# Machine-learning estimates (not calculations)

| crystal | space group | method | CBM effective mass [m₀] |
|---|---|---|---|
| CuLi$_2$Cs$_2$O$_4$ | P-1, #2 | ML-r2SCAN+U | 10.1 |
| Ho$_{21}$Rb$_6$S$_{34}$Cl | C2/m, #12 | ML-r2SCAN+rVV10 | 0.72 |